Estimates for ideal, clean interfaces

According to ML-predicted r2SCAN+rVV10, pyrite-type PdAs2(100) deposited on hexagonal Hf(0001) has a work of separation of 3.62 J/m^2.